Machine-learning estimates, not calculations

Task: estimate the ML-predicted HSE06 result for Mn in an interstitial position adjacent to a Si-site vacancy in zircon (ZrSiO4) (remark: shallow levels aren't counted).
Answer: ε(2-/-) − Ev 3.54 eV

Task: estimate the estimated HSE06 result for Zr-site Zn adjacent to O-site F in ordered Hf0.5Zr0.5O2 in Pc, monoclinic (an ordered alloy) (remark: shallow levels aren't counted).
Answer: ε(0/+) − Ev 0.95 eV

Q: What does ML-predicted HSE06 give for Hf-site Nb adjacent to Hf-site Lu in HfSiO4 in I41/amd, tetragonal (remark: shallow levels aren't counted)?
A: The ε(0/+) − Ev is 0.05 eV.

Q: What does ML-HSE06 give for N-site O adjacent to Ga-site Hf in hexagonal GaN (remark: shallow levels aren't counted)?
A: The ε(0/2+) − Ev is 3.06 eV.

Q: What does ML-predicted HSE06 give for Ga on In's site next to interstitial Co in bixbyite In2O3 in Ia-3 (remark: shallow levels aren't counted)?
A: The ε(2+/3+) − Ev is 0.87 eV.

Task: estimate the ML-HSE06 result for Fe in an interstitial position adjacent to Si-site Zr in alpha-quartz SiO2 in P3221, trigonal (remark: shallow levels aren't counted).
Answer: ε(0/+) − Ev 4.15 eV

Task: estimate the surrogate HSE06 result for N in an interstitial position adjacent to a substitutional Zn dopant in c-Si (remark: shallow levels aren't counted).
Answer: ε(-/0) − Ev 0.48 eV

Q: What does ML-predicted HSE06 give for Ge-site Y adjacent to Ge-site Lu in α-quartz GeO2 in P3121, trigonal (remark: shallow levels aren't counted)?
A: The ε(-/0) − Ev is 2.13 eV.

Q: What does ML-estimated HSE06 give for O-site Si adjacent to Hf-site Nb in monoclinic HfO2 (remark: shallow levels aren't counted)?
A: The ε(2-/-) − Ev is 4.68 eV.

Task: estimate the ML-HSE06 result for Mn in an interstitial position adjacent to a substitutional Sb dopant in diamond-cubic Ge in Fd-3m, cubic (remark: shallow levels aren't counted).
Answer: ε(+/2+) − Ev 0.36 eV

Task: estimate the ML-predicted HSE06 result for Al-site Mn adjacent to Al-site C in w-AlN (remark: shallow levels aren't counted).
Answer: ε(+/2+) − Ev 0.97 eV

Task: estimate the ML-estimated HSE06 result for vanadium in an interstitial position adjacent to Al-site Nb in corundum (Al2O3) (remark: shallow levels aren't counted).
Answer: ε(2+/3+) − Ev 3.31 eV

Q: What does surrogate HSE06 give for Sc-site Sr adjacent to Sc-site La in bixbyite Sc2O3 (remark: shallow levels aren't counted)?
A: The ε(-/0) − Ev is 0.79 eV.

Task: estimate the ML-predicted HSE06 result for Zr-site Y adjacent to Zr-site W in monoclinic ZrO2 (remark: shallow levels aren't counted).
Answer: ε(2-/-) − Ev 5.01 eV

Q: What does ML-predicted HSE06 give for Ca on Zn's site next to Na on In's site in InGaZnO4 in P2/m (an ordered alloy) (remark: shallow levels aren't counted)?
A: The ε(-/0) − Ev is 0.67 eV.

Q: What does ML-HSE06 give for a Si-site vacancy adjacent to C-site Se in 4H-SiC in P63mc, hexagonal (remark: shallow levels aren't counted)?
A: The ε(2-/-) − Ev is 2.51 eV.

Task: estimate the ML-HSE06 result for Al-site Sb adjacent to Al-site Re in zinc-blende AlAs (remark: shallow levels aren't counted).
Answer: ε(-/0) − Ev 1.94 eV

Q: What does ML-estimated HSE06 give for Cl in an interstitial position adjacent to Ga-site Li in CuAu-type In0.5Ga0.5As (an ordered alloy) (remark: shallow levels aren't counted)?
A: The ε(0/+) − Ev is 0.01 eV.

Q: What does ML-predicted HSE06 give for N on O's site next to interstitial Mn in hexagonal La2O3 in P-3m1 (remark: shallow levels aren't counted)?
A: The ε(5+/6+) − Ev is 1.22 eV.

Q: What does ML-predicted HSE06 give for Y-site Mg adjacent to O-site F in cubic Y2O3 (remark: shallow levels aren't counted)?
A: The ε(2-/0) − Ev is 5.45 eV.

Task: estimate the ML-predicted HSE06 result for Pd on C's site next to interstitial C in C in Fd-3m (remark: shallow levels aren't counted).
Answer: ε(2-/-) − Ev 4.26 eV

Q: What does ML-estimated HSE06 give for an O self-interstitial adjacent to Mg-site Lu in MgO in Fm-3m, cubic (remark: shallow levels aren't counted)?
A: The ε(+/2+) − Ev is 0.08 eV.

Task: estimate the ML-predicted HSE06 result for Ga-site Sr adjacent to Ga-site Sc in zinc-blende GaAs (remark: shallow levels aren't counted).
Answer: ε(0/+) − Ev 0.05 eV

Task: estimate the ML-predicted HSE06 result for H in an interstitial position adjacent to Si-site Pd in zinc-blende Si0.5Ge0.5 in F-43m, cubic (an ordered alloy) (remark: shallow levels aren't counted).
Answer: ε(2-/-) − Ev 1.03 eV

Task: estimate the estimated HSE06 result for In-site Mo adjacent to In-site Mg in zinc-blende InP (remark: shallow levels aren't counted).
Answer: ε(+/2+) − Ev 0.43 eV

Q: What does ML-estimated HSE06 give for Ga on Sb's site next to interstitial C in zinc-blende GaSb in F-43m (remark: shallow levels aren't counted)?
A: The ε(2-/0) − Ev is 0.63 eV.

Q: What does surrogate HSE06 give for a Cu-site vacancy adjacent to O-site F in cuprite Cu2O (remark: shallow levels aren't counted)?
A: The ε(-/0) − Ev is 1.67 eV.

Task: estimate the ML-predicted HSE06 result for interstitial C next to interstitial K in β-Si3N4 in P63/m (remark: shallow levels aren't counted).
Answer: ε(-/0) − Ev 3.1 eV

Q: What does ML-predicted HSE06 give for Cl in an interstitial position adjacent to P-site S in zinc-blende GaP in F-43m, cubic (remark: shallow levels aren't counted)?
A: The ε(0/2+) − Ev is 0.66 eV.